Surrogate-model predictions

Na(110) on BeAl2O4(101) (olivine structure) by surrogate r²SCAN+rVV10 (remark: this method failed a lab check: a work of adhesion's change between two substrates) => interfacial work of separation 0.92 J/m²
Pm-3m ZrRh3(110) on C2/m Sr2Ru3O10(10-1) by surrogate r²SCAN+rVV10 => interfacial work of separation 4.37 J/m²
F-43m LiZnN(110) on Fm-3m PbS(110) by surrogate r²SCAN+rVV10 => interfacial work of separation 0.98 J/m²
Zr5Te4(100)/HfMo2(110) by surrogate r²SCAN+rVV10 => interfacial work of separation 2.11 J/m²
Pca21 PtGeSe(010) on Fm-3m RbH(110) by surrogate r²SCAN+rVV10 => interfacial work of separation 0.35 J/m²
NbO(100)/Mo2B(211) by surrogate r²SCAN+rVV10 => interfacial work of separation 4.46 J/m²
Bi(0001)/LaYO3(110) by surrogate r²SCAN+rVV10 (remark: this method failed a lab check: work of separation) => interfacial work of separation 0.41 J/m²
Pt2Si(100)/InTe(111) by surrogate r²SCAN+rVV10 => interfacial work of separation 2.04 J/m²
Mo(110) in contact with polar orthorhombic hafnia-structured HfO2(110) by surrogate r²SCAN+rVV10 (remark: this method failed a lab check: a work of adhesion's change between two substrates) => interfacial work of separation 1.97 J/m²
Ag2F(01-11)/V3B4(001) by surrogate r²SCAN+rVV10 => interfacial work of separation 2.95 J/m²
I4/mcm CuAl2(101) on P4/mbm Hf3Si2(111) by surrogate r²SCAN+rVV10 => interfacial work of separation 3.19 J/m²
Ba2PCl(10-14)/NaF(100) by surrogate r²SCAN+rVV10 => interfacial work of separation 0.42 J/m²
In(110)/ZrS(001) by surrogate r²SCAN+rVV10 => interfacial work of separation 0.58 J/m²
LaRu2(111)/cubic GaN(111)A by surrogate r²SCAN+rVV10 (remark: this method failed a lab check: work of separation) => interfacial work of separation 3.24 J/m²
R-3 ZnSnF6(01-12) on P21/m HfS3(001) by surrogate r²SCAN+rVV10 => interfacial work of separation 0.2 J/m²
Zr2Se(010)/MnPd(110) by surrogate r²SCAN+rVV10 => interfacial work of separation 2.99 J/m²
HoTe(100)/Cu3Sn(001) by surrogate r²SCAN+rVV10 => interfacial work of separation 1.3 J/m²
Cu2CdGeSe4(001)/LaN(100) by surrogate r²SCAN+rVV10 => interfacial work of separation 0.91 J/m²
PaN(100)/Cu(110) by surrogate r²SCAN+rVV10 => interfacial work of separation 2.25 J/m²
Al(001) in contact with Mo-terminated Mo3Si(001) by surrogate r²SCAN+rVV10 (remark: this method has passed no lab check, and failed one on pairs that react) => interfacial work of separation 3.81 J/m²
hexagonal CdS(10-10)/YSF(0001) by surrogate r²SCAN+rVV10 => interfacial work of separation 0.87 J/m²
Imm2 Cu2GeTe3(101) on Pm-3n Nb3Sn(111) by surrogate r²SCAN+rVV10 => interfacial work of separation 3.05 J/m²
BAs(100)/Li2AgSb(100) by surrogate r²SCAN+rVV10 => interfacial work of separation 1.3 J/m²
MgAu(111)/rhombohedral InSe(0001) by surrogate r²SCAN+rVV10 (remark: this method failed a lab check: work of separation) => interfacial work of separation 0.52 J/m²